Calculated results with some random noise added

An extra H atom between lattice sites adjacent to Ti substituting for Hf in monoclinic HfO2 was studied in approximate HSE06, where its binding energy (positive if they attract) (Ti_Hf(-2) + H_i(-1) → Ti_Hf–H_i(-3)) equals -0.33 eV.
Within approximate r2SCAN, the -1 state of substitutional N on the O sublattice diffusing with a O vacancy in Al2O3 (space group C2/m) (θ-phase) (remark: At the highest saddle the closed shell isn't the lowest electronic state) is found to have a rate-limiting migration barrier (along [0 1 0]) of 4.89 eV.
A single H interstitial and N occupying one C site on neighbouring sites in β-SiC was studied in approximate HSE06, where its transition level for +2/0 relative to the VBM equals 1.76 eV.